Output of a DFT surrogate (not calculations).

Calculations on BaLaPd<sub>2</sub> [P4/mmm] with ML-r²SCAN yield an average imaginary part of the interband relative permittivity (800–2500 nm) of 11.
Calculations on Sr3AlAs3 [Cmce] with ML-r2SCAN+rVV10 yield a stiffness coefficient c<sub>12</sub> of 27 GPa.
With ML-r²SCAN, we obtain for tungsten pentoxide [C2/m] an E<sub>coh</sub> per atom of 6.5 eV per atom.
Calculations on Ba<sub>6</sub>AgSi<sub>2</sub> [Immm] with ML-r²SCAN yield a free-carrier plasma energy without interband screening of 1.3 eV.
Calculations on Sc<sub>3</sub>TiIr<sub>4</sub> [P4/mmm] with ML-r²SCAN yield a T<sub>CW</sub> of 153 K.
With ML-r2SCAN+rVV10, we obtain for Hg<sub>2</sub>GaSn [I-42d] a volume of 25 Å3/atom.
Calculations on SrCu3O4 [Cmmm] with ML-PBEsol+U yield a highest infrared intensity among the vibrational modes of 1522 km/mol.
Calculations on MnCa<sub>7</sub>N<sub>8</sub> [Fm-3m] with ML-r²SCAN yield a real part of the relative permittivity at 633 nm of 4.
With ML-r²SCAN, we obtain for LaRuCu [P4/nmm] an imaginary dielectric function ε<sub>2</sub> (interband only) at 0.75 eV of 36.
With ML-r²SCAN, we obtain for ZnAl2GeN4 [I-42m] a stiffness coefficient c<sub>12</sub> of 152 GPa.
Calculations on Zr<sub>2</sub>PN [Cmcm] with ML-r²SCAN yield a stiffness coefficient c<sub>66</sub> of 109 GPa.
With ML-r²SCAN, we obtain for Fe<sub>2</sub>Rh<sub>2</sub>Ga [Cmmm] a bulk resistivity times mean free path along the axis where the product is largest of 20 ×10⁻¹⁶ Ω m².